Estimated by a model fitted to DFT

fcc Cu(111) on a hexagonal Na3As(0001) substrate | ML-estimated r2SCAN+rVV10 (remark: this method failed a lab check: work of separation) | work of separation 0.88 J/m^2
hexagonal YSi2(10-10) on a CsCl-type HoRh(111) substrate | ML-estimated r2SCAN+rVV10 | work of separation 3.51 J/m^2
tetragonal ZrSiSe(001) on a cubic Nb3Al2C(100) substrate | ML-estimated r2SCAN+rVV10 | work of separation 1.56 J/m^2
monoclinic Pd5B2(100) on a rhombohedral SrSn2As2(0001) substrate | ML-estimated r2SCAN+rVV10 | work of separation 1.79 J/m^2